Throughout this document, values are a machine-learned model's estimates of what the named functional would produce, not calculations or measurements. Some random noise has been added.

If ML-estimated DFT-HSE06 is used for Ca at the Si position adjacent to Ni at the Si position (Ca_Si–Ni_Si) in zinc-blende SiGe (ordered alloy structure), the resulting Eb (neutral pair from neutral constituents, isolated defects minus complex) is 0.92 eV.
The ML-estimated DFT-HSE06 binding energy (positive if they attract) (between neutral defects) for the Pt–Pt complex (Pt_i–Pt_i) in zinc-blende SiGe (ordered alloy) is about 1.0 eV.
Our ML-estimated DFT-HSE06 estimate of the complex binding energy (energy cost of separating the pair) for neutral pair from neutral constituents for vanadium in an interstitial position complexed with selenium on the silicon site in zinc-blende SiGe (F4̄3m, ordered arrangement of the alloy atoms) is 0.9 eV.
The total binding energy (energy released on assembling the neutral cluster from isolated neutral defects) obtained with ML-estimated DFT-HSE06 for the SMgV complex in diamond cubic Si (#227) is 5.41 eV.
According to ML-estimated DFT-HSE06, the E$_{b}$ (positive means attraction) for neutral pair from neutral constituents for a Sc–F defect pair (Sc$_{Si}$–F$_{Ge}$) in zinc-blende Si$_{0.5}$Ge$_{0.5}$ (No. 216, ordered arrangement of the alloy atoms) equals 3.13 eV.
Method: ML-estimated DFT-HSE06; property: binding energy Eb (positive means attraction) for neutral defects; structure: the Pt interstitial next to the vanadium interstitial in zinc-blende SiGe (an ordered alloy); value: 1.1 eV.
Result for a hafnium interstitial defect neighboring strontium at a substitutional site in Ge, ML-estimated DFT-HSE06 level, binding energy of the complex (energy released on pairing) for neutral defects: 2.39 eV.
For reference, the ML-estimated DFT-HSE06 binding energy (positive if they attract) (between neutral defects) for S in an interstitial position neighboring vanadium in an interstitial position in zinc-blende SiGe (F-43m, an ordered alloy) is about 1.2 eV.
With ML-estimated DFT-HSE06, the binding energy (positive if they attract) (between neutral defects) for a Pt atom occupying a Ge lattice site neighboring a Mg atom occupying a Ge lattice site (Pt(Ge)–Mg(Ge)) in zinc blende SiGe (alloy with ordered site occupancy) is about 0.6 eV.
The ML-estimated DFT-HSE06 value of the total neutral-cluster binding energy for a dopant-vacancy complex of composition Bi3TeV in diamond cubic Si (Fd-3m) is about 8.1 eV.
For a system consisting of the Nb-W pair (Nb$_\text{Ge}$–W$_\text{Ge}$) in diamond-cubic germanium (#227), the ML-estimated DFT-HSE06 binding energy (positive if they attract) (between neutral defects) is 1.69 eV.
System: a vacancy of Si next to Pd on Si's site in zinc-blende SiGe (F-43m, an ordered alloy); functional: ML-estimated DFT-HSE06; binding energy (positive if they attract) (between neutral defects): about 2.0 eV.
Note on a Co–H defect pair (Co_Si–H_i) in zinc-blende SiGe (F-43m, no. 216, chemically ordered alloy): binding energy (neutral pair from neutral constituents, positive means attraction) with ML-estimated DFT-HSE06 is 2.01 eV.
System: the Cu_{i}–Y_{Ge} center in zinc-blende Si0.5Ge0.5 (F-43m, alloy in an ordered configuration); functional: ML-estimated DFT-HSE06; binding energy (positive if they attract) (between neutral defects): 2.2 eV.
Result for a Sb(Si)-Sc(Si) pair in diamond cubic silicon, ML-estimated DFT-HSE06 level, binding energy (positive if they attract) (between neutral defects): 1.91 eV.
As for the Nb–Co complex (Nb(Ge)–Co(i)) in diamond-cubic Ge (Fd-3m, no. 227), the pairing energy (neutral defects, isolated defects minus complex) with ML-estimated DFT-HSE06 comes out at about 1.7 eV.
